Machine-learning estimates, not calculations

the trigonal Ta2C(0001)/cubic PdCu3(100) interface was studied in ML-predicted r2SCAN+rVV10, where its work of separation (WoS) equals 4.8 J m⁻². Within ML-predicted r2SCAN+rVV10, the hexagonal Ru(10-11)/rhombohedral Ga2O3(01-12) interface (remark: this method failed a lab check: work of separation) is found to have a work of separation (WoS) of 2.2 J m⁻². the Co2Si-type Ni2Ge(001)/rhombohedral YOF(01-12) interface was studied in ML-predicted r2SCAN+rVV10 (remark: this method failed a lab check: work of separation), where its work of separation (WoS) equals 1.15 J m⁻². Within ML-predicted r2SCAN+rVV10, the Ta-terminated aluminium diboride-type TaB2(0001)–Mg(0001) interface (remark: this method has passed no lab check, and failed one on pairs that react) is found to have an interfacial cleavage energy of 3.02 J m⁻². Within ML-predicted r2SCAN+rVV10, the hexagonal Ta2GaC(0001)/monoclinic CoGe(100) interface is found to have a work of separation (WoS) of 4.19 J m⁻². the α-V3S(110)/body-centered cubic V(100) interface was studied in ML-predicted r2SCAN+rVV10, where its work of separation (WoS) equals 4.01 J m⁻². Within ML-predicted r2SCAN+rVV10, P63/mmc Ti2GaC(0001) on Fm-3m DyH2(111) is found to have a work of separation (WoS) of 2.56 J m⁻². the rhombohedral Ti5Al2C3(0001)/Cu3Au-type HfIr3(110) interface was studied in ML-predicted r2SCAN+rVV10, where its work of separation (WoS) equals 5.98 J m⁻².